- 2L-Zr2AsSe2: ML-r2SCAN+rVV10 (remark: this method failed a lab check) separation energy per unit area 0.343 J/m^2
- 2L-Ni2AsTe2: ML-r2SCAN+rVV10 (remark: this method failed a lab check) separation energy per unit area 0.379 J/m^2
- 2L-CoCl2: ML-r2SCAN+rVV10 (remark: this method failed a lab check) separation energy per unit area 0.207 J/m^2
- bilayer NbRhTe4: ML-r2SCAN+rVV10 (remark: this method failed a lab check) separation energy per unit area 0.367 J/m^2
- bilayer CoC2N2Te2: ML-r2SCAN+rVV10 (remark: this method failed a lab check) separation energy per unit area 0.247 J/m^2
- 2L-MoSeO3: ML-r2SCAN+rVV10 (remark: this method failed a lab check) separation energy per unit area 0.415 J/m^2
- 2L-MnSeS: ML-r2SCAN+rVV10 (remark: this method failed a lab check) separation energy per unit area 0.310 J/m^2
- bilayer CuC3NH4I: ML-r2SCAN+rVV10 (remark: this method failed a lab check) separation energy per unit area 0.224 J/m^2
- 2L-Cr3S4: ML-r2SCAN+rVV10 (remark: this method failed a lab check) separation energy per unit area 0.366 J/m^2
- 2L-CrVS4: ML-r2SCAN+rVV10 (remark: this method failed a lab check) separation energy per unit area 0.357 J/m^2
- 2L-PdC4H2O4(H2O)2: ML-r2SCAN+rVV10 (remark: this method failed a lab check) separation energy per unit area 0.394 J/m^2
- bilayer ZrHfSe4: ML-r2SCAN+rVV10 (remark: this method failed a lab check) separation energy per unit area 0.285 J/m^2